Estimated by a model fitted to DFT

monoclinic HfO2, Y in place of one Hf atom next to interstitial Co / ML-estimated HSE06 / binding energy (positive if they attract) (Y_Hf(-1) + Co_i(-1) → Y_Hf–Co_i(-2)): 0.05 eV
alpha-Al2O3 (R-3c), F-on-O substitution as a nearest neighbour of Cu occupying one Al site / estimated HSE06 / binding energy (positive if they attract) (between neutral defects): 7.63 eV
3C-SiC, single In atom replacing C directly beside interstitial H / ML-HSE06 / Fermi-level-dependent binding energy at the valence band's top: 0.18 eV
wurtzite GaN (P63mc), Ca on the Ga sublattice and substitutional Ge on the Ga site on neighbouring sites / estimated HSE06 / association energy for Ca_Ga(0) + Ge_Ga(+1) → Ca_Ga–Ge_Ga(+1): 0.25 eV